- yttrium-indium-tellurium-sulfur glass (29 at.% Y, 21 at.% In, 19 at.% Te and 31 at.% S): ML-r2SCAN+rVV10 (remark: a learned potential made the glass) Young's modulus 44.0 GPa
- tin-germanium-tellurium glass (42 at.% Sn, 41 at.% Ge and 17 at.% Te): ML-r2SCAN+rVV10 (remark: a learned potential made the glass) Young's modulus 48.9 GPa
- glassy niobium-lanthanum (79 at.% Nb and 21 at.% La): ML-r2SCAN (remark: a learned potential made the glass; the modulus is about 15% above a fully relaxed glass's) Young's modulus 58 GPa
- amorphous Bi40Te28Al26W6 oxide: ML-r2SCAN+rVV10 (remark: a learned potential made the glass) Young's modulus 52.8 GPa
- amorphous C42N27Si31 at 2.998 g/cm³: ML-r2SCAN+rVV10 (remark: a learned potential made the glass) Young's modulus 297 GPa
- Si$_{32.4}$Sr$_4$O$_{53.5}$N$_{10.2}$ glass: ML-r2SCAN+rVV10 (remark: a learned potential made the glass) Young's modulus 83 GPa
- indium-barium-selenium glass (29 at.% In, 23 at.% Ba and 48 at.% Se): ML-r2SCAN+rVV10 (remark: a learned potential made the glass) Young's modulus 32.1 GPa
- Zn-La-Ge-Zr-O glass (cation ratio Zn:La:Ge:Zr = 53:18:18:11): ML-r2SCAN+rVV10 (remark: a learned potential made the glass) Young's modulus 89 GPa
- amorphous Ti62Al20Mg18 oxide: ML-r2SCAN+rVV10 (remark: a learned potential made the glass) Young's modulus 129 GPa
- glassy iron-scandium-boron (73 at.% Fe, 5 at.% Sc and 22 at.% B): ML-r2SCAN (remark: a learned potential made the glass; the modulus is about 15% above a fully relaxed glass's) Young's modulus 165 GPa
- germanium-antimony-selenium glass (39 at.% Ge, 10 at.% Sb and 51 at.% Se): ML-r2SCAN+rVV10 (remark: a learned potential made the glass) Young's modulus 27.0 GPa
- amorphous Sb18As24S58: ML-r2SCAN+rVV10 (remark: a learned potential made the glass) Young's modulus 17.0 GPa